# Output of a DFT surrogate for possibly hypothetical materials (not calculations)

Compound & Functional & Remark & Form. energy [eV/atom] \\
\hline
amorphous Ga₈₁Ge₁₉ & ML-r2SCAN+D3 & a learned potential made the glass & -0.5 \\
glassy Si-La-O-N (cation ratio Si:La = 84:16, N/(N+O) = 0.08) & ML-DFT (r2SCAN) & a learned potential made the glass & -2.9 \\
amorphous S₈₅Se₁₀Si₅ & ML-r2SCAN+D3 & a learned potential made the glass & -0.1 \\
amorphous Ga11Ge5Se84 & ML-r2SCAN+D3 & a learned potential made the glass & -0.1 \\
amorphous Si₀.₆₅Y₀.₃₅O₁.₀₁N₀.₅₄ & ML-DFT (r2SCAN) & a learned potential made the glass & -2.5 \\
amorphous Ge₇₉As₂₁ & ML-r2SCAN+D3 & a learned potential made the glass & -0.1 \\
amorphous Y₀.₇₃Ti₀.₁₆Sr₀.₀₇Al₀.₀₄O₁.₀₅N₀.₃₃ & ML-DFT (r2SCAN) & a learned potential made the glass & -2.9 \\
amorphous S₅₁As₂₁Sb₁₄Te₁₄ & ML-r2SCAN+D3 & a learned potential made the glass & -0.1 \\
amorphous Sb19Ge12S69 & ML-r2SCAN+D3 & a learned potential made the glass & -0.2 \\
amorphous Se₆₆Te₂₂Si₁₂ & ML-r2SCAN+D3 & a learned potential made the glass & -0.1 \\
amorphous S₆₇Si₁₉Ge₁₄ & ML-r2SCAN+D3 & a learned potential made the glass & -0.5 \\
amorphous Ge22As17S61 & ML-r2SCAN+D3 & a learned potential made the glass & -0.2 \\
amorphous SrO-SiO₂-Al₂O₃ (molar ratio 74.2:22.7:3.1) & ML-DFT (r2SCAN) & a learned potential made the glass & -3.1 \\
amorphous S₄₈As₂₇Se₁₆Mn₉ & ML-r2SCAN+D3 & a learned potential made the glass & -0.1 \\
amorphous Y50Ta40Si10 oxide & ML-DFT (r2SCAN) & a learned potential made the glass & -3.3 \\
amorphous Sr₀.₆₁Si₀.₃₉O₁.₀₆N₀.₂₂ & ML-DFT (r2SCAN) & a learned potential made the glass & -2.8 \\
amorphous SiO₂-Sc₂O₃-Ta₂O₅ (molar ratio 88.3:8.4:3.4) & ML-DFT (r2SCAN) & a learned potential made the glass & -3.0 \\
amorphous Si₀.₅₉Al₀.₄₁O₁.₆₁N₀.₁₂ & ML-DFT (r2SCAN) & a learned potential made the glass & -2.8 \\
amorphous Te₃₂Ge₃₀As₂₇S₁₁ & ML-r2SCAN+D3 & a learned potential made the glass & 0.0 \\
amorphous Te₅₄Ge₃₆Se₁₀ & ML-r2SCAN+D3 & a learned potential made the glass & 0.0 \\
amorphous SiO₂-Al₂O₃-Y₂O₃ (molar ratio 75:14.4:10.6) & ML-DFT (r2SCAN) & a learned potential made the glass & -3.1 \\
amorphous Si₀.₆₈La₀.₃₂O₁.₀₆N₀.₅₂ & ML-DFT (r2SCAN) & a learned potential made the glass & -2.5 \\
amorphous Ta78Si22 oxide & ML-DFT (r2SCAN) & a learned potential made the glass & -2.9 \\
amorphous SiO₂-Ta₂O₅-Sc₂O₃ (molar ratio 64.9:20.9:14.2) & ML-DFT (r2SCAN) & a learned potential made the glass & -3.1 \\